Rough figures, taken from calculations and perturbed at random.

Next is the Y_Al-Zn_Al complex in 2H-AlN, where approximate HSE06 puts the E_b (energy cost of separating the pair) for Y_Al⁰ + Zn_Al¹⁻ → (Y_Al–Zn_Al)¹⁻ at 0.16 eV.
For the Al_Si-Fᵢ complex in alpha-quartz O₂Si (P3₂21) (remark: Al_Si–F_i can rearrange into a lower defect; F_i can rearrange into a lower defect), the E_b (energy cost of separating the pair) for Al_Si¹⁻ + Fᵢ⁰ → (Al_Si–Fᵢ)¹⁻ expected from approximate PBE0 is about 0.9 eV.
Approximate HSE06 E_b (energy cost of separating the pair) for C_B⁰ + N_B⁰ → (C_B–N_B)⁰ for C on B's site next to N on B's site in h-BN (P63/mmc): about 0.41 eV.
The approximate HSE06 result for the E_b (energy cost of separating the pair) for Fermi level at the conduction band minimum of a vacancy of Sn next to a vacancy of Sn in α-SnO (P4/nmm) (remark: v_Sn–v_Sn(-4) may not be converged) is about -0.61 eV.
For the Cl_O-Sr_Zr complex in monoclinic O₂Zr, approximate HSE06 gives the E_b (energy cost of separating the pair) for Cl_O¹⁺ + Sr_Zr²⁻ → (Cl_O–Sr_Zr)¹⁻ as 1.0 eV.
For reference, the approximate HSE06 E_b (energy cost of separating the pair) for Al_Zr¹⁻ + V_O²⁺ → (Al_Zr–V_O)¹⁺ for the Al_Zr-V_O complex in ordered Hf₀.₅Zr₀.₅O₂ (Pc, compositionally ordered alloy) is 0.73 eV.
Result for the Ga_Sn-Ga_Sn complex in tetragonal rutile O₂Sn, approximate r2SCAN level, E_b (energy cost of separating the pair) for Ga_Sn¹⁻ + Ga_Sn⁰ → (Ga_Sn–Ga_Sn)¹⁻: 0.24 eV.
